Estimated by a model fitted to DFT

monoclinic HfO2, Se_O-N_i pair; ML-predicted HSE06 (remark: shallow levels aren't counted); transition level for +3/+2 relative to the VBM 1.73 eV
zinc-blende AlAs, Hf on the Al sublattice directly beside a single As vacancy; estimated HSE06 (remark: shallow levels aren't counted); (+1/0) level measured from the valence band maximum 0.81 eV
hexagonal La2O3, silicon at an oxygen site beside an aluminum atom occupying a lanthanum site; estimated HSE06 (remark: shallow levels aren't counted); +4/+2 ionization level above the VBM 2.87 eV
wurtzite GaN, complex of Fe at a site normally held by Ga and Se on the N sublattice at nearest-neighbour separation; surrogate HSE06 (remark: shallow levels aren't counted); energy of the +1/0 transition above the valence band top 1.95 eV
α-quartz SiO2, V_O-Na_i pair; ML-HSE06 (remark: shallow levels aren't counted); location of ε(0/-1) above the valence band edge 6.55 eV
diamond cubic Si in Fd-3m, Al on Si's site next to interstitial vanadium (V, which isn't a vacancy); ML-estimated HSE06 (remark: shallow levels aren't counted); charge-state transition level (2+/+) referenced to the VBM 0.02 eV
4H-SiC, B atom occupying a C site paired with a Fe atom occupying a C site; ML-estimated HSE06 (remark: shallow levels aren't counted); transition level above valence band (-1/-2) 2.6 eV
zinc-blende GaP, nearest-neighbour pair of Li occupying one Ga site and the Li-on-Ga substitution; ML-estimated HSE06 (remark: shallow levels aren't counted); energy of the 0/-1 transition above the valence band top 0.44 eV
β-Ga2O3, 1NN complex of As on the Ga sublattice with Zn at a site normally held by Ga; estimated HSE06 (remark: shallow levels aren't counted); energy of the +1/-1 transition above the valence band top 3.35 eV
wurtzite AlN, Mn on Al's site next to interstitial Na; ML-predicted HSE06 (remark: shallow levels aren't counted); ε(+2/+1) above the valence band maximum 0.73 eV
zinc-blende SiGe, B atom occupying a Ge site next to a Lu_Ge substitution, an ordered alloy; estimated HSE06 (remark: shallow levels aren't counted); 0/-1 level relative to the VBM 0.37 eV
C in Fd-3m, first-neighbour pair formed by substitutional N on the C site and an extra K atom between lattice sites; estimated HSE06 (remark: shallow levels aren't counted); (+1/0) level measured from the valence band maximum 2.76 eV
α-Al2O3, Y on the Al sublattice and Lu at a site normally held by Al side by side; ML-HSE06 (remark: shallow levels aren't counted); ε(-1/-2) above the valence band maximum 8.03 eV
zinc-blende ZnTe, P_Te-N_i complex; ML-estimated HSE06 (remark: shallow levels aren't counted); transition level for 0/-1 relative to the VBM 0.82 eV
HfZrO4 in Pc, Lu on the Zr site paired with an Y atom occupying a Hf site, an ordered alloy; ML-estimated HSE06 (remark: shallow levels aren't counted); transition level above valence band (0/-2) 1.03 eV
2H-MoS2, S vacancy and an extra Ni atom between lattice sites side by side; surrogate HSE06 (remark: shallow levels aren't counted); +1/0 ionization level above the VBM 0.21 eV